These calculated values have been blurred a little, so none is exact

Au (Fm-3m), magnesium hopping via vacancies, fcc, on Au's site, paired with a vacancy of Au / approximate r2SCAN / hopping barrier for long-range diffusion (in all three dimensions) 0.07 eV